Surrogate-model predictions

compound; functional; remark; work of separation [J/m²]
Cd(0001) on MgF2(101) (rutile structure); ML-estimated r2SCAN+rVV10; this method failed a lab check: a work of adhesion's change between two substrates; 0.3
P6_3/mmc Nd(0001)/P6_3/m Ti3Se4(10-10); ML-estimated r2SCAN+rVV10; -; 2.01
Pmmn Cu3Al(100)/P6_3/mmc La(0001); ML-estimated r2SCAN+rVV10; -; 2.59
Fm-3m Ir(100)/P-3m1 Sm2O2S(01-11); ML-estimated r2SCAN+rVV10; this method failed a lab check: work of separation; 1.91
P42/mnm RuO2(100) on Imma Zn2SnO4(010) [spinel (110)]; ML-estimated r2SCAN+rVV10; this method failed a lab check: work of separation; 2.61
P4_2/mnm TaO2(110)/I4/mmm Bi2O2Se(112); ML-estimated r2SCAN+rVV10; this method failed a lab check: work of separation; 1.1
Fe2P-type Pd2Si(10−11) with a Sr(111) overlayer; ML-estimated r2SCAN+rVV10; this method has passed no lab check, and failed one on pairs that react; 2.25
Cmcm ScGe2(021)/Pm-3m LaMg(110); ML-estimated r2SCAN+rVV10; -; 2.59